# Estimates from a network trained on simulations for known or invented materials

Crystal, Symmetry, Functional, Remark, Result
Si0.6875Ge0.3125–In0.625Al0.375As heterointerface on a (110) GaAs substrate, -, ML-HSE06 + spin-orbit coupling, this method failed a lab check, hole barrier from Si0.6875Ge0.3125 into In0.625Al0.375As 0.03 eV
monoclinic Si2Y4Zn5, "P2/m, no. 10", ML-DFT-r2SCAN, -, estimated band gap 0.00 eV